Estimates for ideal, clean interfaces

P2/c ScTaO4(010) on Pnma AlO2H(100) was studied in estimated r²SCAN+rVV10, where its W_sep equals 0.56 J m-2.
Within estimated r²SCAN+rVV10, cubic Xe(110) on a tetragonal Si3Ge(112) [diamond structure (110)] substrate is found to have a W_sep of 0.19 J m-2.
Within estimated r²SCAN+rVV10, P63/mmc Nb2GaC(0001) on Fd-3m Ag2MoO4(111) (remark: this method failed a lab check: work of separation) is found to have a W_sep of 2.31 J m-2.
Within estimated r²SCAN+rVV10, cubic Cs2TeBr6(100) on an orthorhombic GeF2(100) substrate is found to have a W_sep of 0.25 J m-2.
Within estimated r²SCAN+rVV10, cubic NaBr(100) on an orthorhombic SrHfO3(101) substrate is found to have a W_sep of 1 J m-2.
Within estimated r²SCAN+rVV10, γ′-Cu3Al(001) on a rhombohedral NiS(10-11) substrate is found to have a W_sep of 2.02 J m-2.
Within estimated r²SCAN+rVV10, tetragonal Ca4Sb2O(001) on a cubic CaO(100) substrate is found to have a W_sep of 0.72 J m-2.
orthorhombic FeAl3Si2(001) on a cation-ordered rock-salt Li3NbO4(100) substrate was studied in estimated r²SCAN+rVV10 (remark: this method failed a lab check: work of separation), where its W_sep equals 1.32 J m-2.
Within estimated r²SCAN+rVV10, P63/mcm Hf5Si3(0001) on R-3m Bi2Te3(0001) (remark: this method failed a lab check: work of separation) is found to have a W_sep of 2.27 J m-2.
orthorhombic Co2Si(001) on a hexagonal Nd(0001) substrate was studied in estimated r²SCAN+rVV10, where its W_sep equals 3.46 J m-2.
cubic Fe3O4(110) on a tetragonal TiAl(110) substrate was studied in estimated r²SCAN+rVV10, where its W_sep equals 2.94 J m-2.
Within estimated r²SCAN+rVV10, hexagonal Mg(0001) on a cubic SrPd2(111) substrate is found to have a W_sep of 1.65 J m-2.